At the ML-r2SCAN+rVV10 level, C7H20ClO2PGe2 [P-1] shows a gap slope with pressure of 99 meV/GPa.
At the ML-r2SCAN+rVV10 level, Sr3As4 [Fdd2] shows a gap slope with pressure of -26 meV/GPa.
At the ML-r2SCAN+U level, YHfF7 [P21/c] shows a gap slope with pressure of 42 meV/GPa.
At the ML-r2SCAN level, barium tetrafluoroborate [Fddd] shows a gap slope with pressure of 143 meV/GPa.
According to ML-r2SCAN+rVV10, SrCaY2F10 [I4/mmm] has a gap slope with pressure of 32 meV/GPa.
At the ML-r2SCAN+U level, Y2Co2O7 [R-3] shows a gap slope with pressure of -1 meV/GPa.
At the ML-r2SCAN level, K2Na2ZnP2 [R-3m] shows a gap slope with pressure of 106 meV/GPa.
According to ML-r2SCAN, SrAg2SnF8 [P2/m] has a gap slope with pressure of -19 meV/GPa.
At the ML-r2SCAN level, MgCdZnO3 [P21] shows a gap slope with pressure of 14 meV/GPa.
According to ML-r2SCAN+rVV10, LiInSnO4 [Imma] has a gap slope with pressure of 38 meV/GPa.
At the ML-r2SCAN+rVV10 level, Ag2Al2Te3Se [C2] shows a gap slope with pressure of 65 meV/GPa.
At the ML-r2SCAN+rVV10 level, C12H16F6N2O4V2 [P-1] shows a gap slope with pressure of -21 meV/GPa.
At the ML-r2SCAN+U level, SrTiV(TaO4)2F2 [P-1] shows a gap slope with pressure of -21 meV/GPa.
At the ML-r2SCAN level, Yb2ZrTi2V2O14 [Amm2] shows a gap slope with pressure of 12 meV/GPa.
At the ML-r2SCAN level, ordered Ba0.25Ca0.75F2 [Pm-3m] shows a gap slope with pressure of 44 meV/GPa.
At the ML-r2SCAN level, PdIn6La2O8 [Fm-3m] shows a gap slope with pressure of 30 meV/GPa.
At the ML-r2SCAN+rVV10 level, SrH26C7N16O14 [P-1] shows a gap slope with pressure of -29 meV/GPa.
According to ML-r2SCAN, HgScO2F [P4/mmm] has a gap slope with pressure of 16 meV/GPa.
According to ML-r2SCAN+rVV10, CsBi [P21/c] has a gap slope with pressure of 53 meV/GPa.
At the ML-r2SCAN+rVV10 level, Sb2Te2Se [R-3m] shows a gap slope with pressure of -152 meV/GPa.
According to ML-r2SCAN, K2TiGe3O9 [P63/m] has a gap slope with pressure of 42 meV/GPa.
According to ML-r2SCAN, La3Y13O24 [P1] has a gap slope with pressure of 18 meV/GPa.
According to ML-r2SCAN+U, BaFeGe4O10 [P4/ncc] has a gap slope with pressure of -3 meV/GPa.
According to ML-r2SCAN, Rb2KReO4 [R3m] has a gap slope with pressure of -6 meV/GPa.